According to ML-r²SCAN+rVV10, a-Hf-Ti-O (cation ratio Hf:Ti = 66:34) (remark: a learned potential made the glass) has a Young's modulus of 142 GPa.

At the ML-r²SCAN+rVV10 level, amorphous aluminum hafnium oxide (Al0.64Hf0.36O1.68) (remark: a learned potential made the glass) shows a Young's modulus of 156 GPa.